Ca(SCN)2 (space group C2/c, no. 15), O replacing N by ML-HSE06 (remark: further charges may be stable) => (+1/0) charge transition level above the VBM 2.42 eV
YGa/AlGaN2(0001) interface by ML-r2SCAN with HSE06 band edges (remark: this method failed a lab check) => electron barrier height 1.04 eV